{"formula": "Al4ZrO8", "sg": "C2/m", "xc": "ML-r²SCAN", "mean lattice thermal conductivity with one isotope of each element at 300 K by the Boltzmann equation in r2SCAN [W/(m K)]": 16.8}